Machine-learning estimates, not calculations

Task: estimate the ML-predicted r2SCAN+rVV10 result for perovskite Ti3AlC(111) on top of trigonal BaMg2As2(0001) (remark: this method failed a lab check: work of separation).
Answer: work of interfacial separation 1.55 J/m2

Q: What does ML-predicted r2SCAN+rVV10 give for Pm-3m YZn(110) on Cmcm TiSi2(021)?
A: The work of interfacial separation is 2.96 J/m2.

Task: estimate the ML-predicted r2SCAN+rVV10 result for Pnnm FeSe2(101) on P63/mmc InGaO3(11-20).
Answer: work of interfacial separation 0.86 J/m2

Task: estimate the ML-predicted r2SCAN+rVV10 result for I4/mmm OsAl2(101) on R-3m KLaTe2(01-12).
Answer: work of interfacial separation 1 J/m2

Q: What does ML-predicted r2SCAN+rVV10 give for hexagonal NbAu2(11-20) on top of tetragonal FePd(001)?
A: The work of interfacial separation is 4.12 J/m2.

Q: What does ML-predicted r2SCAN+rVV10 give for P21/c MoO2(10-1) on Fm-3m Al(100)?
A: The work of interfacial separation is 2.85 J/m2.

Task: estimate the ML-predicted r2SCAN+rVV10 result for Al(111) on GeO2(110) (rutile type) (remark: this method failed a lab check: a work of adhesion's change between two substrates).
Answer: work of separation (WoS) 1.46 J/m2

Task: estimate the ML-predicted r2SCAN+rVV10 result for I-42d ZnSnAs2(100) on I-42d AgAlS2(101).
Answer: work of interfacial separation 0.7 J/m2